Estimates from a network trained on simulations for real and hypothetical materials (not simulated directly).

Crystal  Space group  Method  e⁻ polaron eff. mass [m_0]
triclinic AlInCdTe4  P-1  ML-r2SCAN+rVV10 and r2SCAN  0.32
Sr3Sc3TaSi2O14  P321  ML-DFT (r2SCAN)  8
gratonite (Pb9As4S15)  -  ML-r2SCAN+rVV10 and r2SCAN  1.3
trigonal Mo2OS3  P3m1  ML-r2SCAN+rVV10 and r2SCAN  0.8
orthorhombic La2Ba2O5  Cmmm  ML-DFT (r2SCAN)  1.3
CaSi2O5  Pbam  ML-DFT (r2SCAN)  0.7
monoclinic PdLi3NaO4  Pc  ML-DFT (r2SCAN)  5
Na4Mo3Se6O3  P3m1  ML-r2SCAN+rVV10 and r2SCAN  1.9